MgCa gate electrode on HfO₂; ML-DFT-r2SCAN (remark: a learned potential made the glass; this method failed a lab check); effective metal work function: 3.20 eV
largely disordered AlHf on amorphous HfO2; ML-DFT-r2SCAN (remark: a learned potential made the glass; this method failed a lab check); effective metal work function: 3.60 eV
RhRe gate electrode on SiO₂; ML-DFT-r2SCAN (remark: a learned potential made the glass; this method failed a lab check); effective metal work function: 4.43 eV
Au₃Fe gate electrode on HfSiO₄; ML-DFT-r2SCAN (remark: a learned potential made the glass; this method failed a lab check); effective metal work function: 4.90 eV
crystalline Ti3TaC4 on amorphous ZrO2 with 2 O/nm² between them; ML-DFT-r2SCAN (remark: a learned potential made the glass; this method failed a lab check); effective metal work function: 4.00 eV
CdMg gate electrode on Al₂O₃; ML-DFT-r2SCAN (remark: a learned potential made the glass; this method failed a lab check); effective metal work function: 3.41 eV
crystalline OsC gate electrode on ZrO₂; ML-DFT-r2SCAN (remark: a learned potential made the glass; this method failed a lab check); effective metal work function: 4.46 eV
largely disordered Zr₃Cr gate electrode on SiO₂; ML-DFT-r2SCAN (remark: a learned potential made the glass; this method failed a lab check); effective metal work function: 3.54 eV
MgRu on amorphous ZrO2; ML-DFT-r2SCAN (remark: a learned potential made the glass; this method failed a lab check); effective metal work function: 3.56 eV
largely disordered Cu3Zr on amorphous HfO2; ML-DFT-r2SCAN (remark: a learned potential made the glass; this method failed a lab check); effective metal work function: 3.72 eV
AgNi gate electrode on ZrO₂; ML-DFT-r2SCAN (remark: a learned potential made the glass; this method failed a lab check); effective metal work function: 4.08 eV
largely disordered Sc₃Pt gate electrode on HfO₂, interfacial oxygen 2 nm⁻²; ML-DFT-r2SCAN (remark: a learned potential made the glass; this method failed a lab check); effective metal work function: 3.45 eV